amorphous Ta0.6Sc0.4O2.1 on monolayer MoTe2 by ML-r2SCAN with hybrid band edges (remark: a learned potential made the glass; this method failed a lab check) => conduction band offset (Ta0.6Sc0.4O2.1 relative to MoTe2) 1.05 eV
amorphous La0.6P0.4O1.16N0.5/1L-WS2 insulator-semiconductor interface by ML-r2SCAN with hybrid band edges (remark: a learned potential made the glass; this method failed a lab check) => conduction band offset (La0.6P0.4O1.16N0.5 relative to WS2) 2.89 eV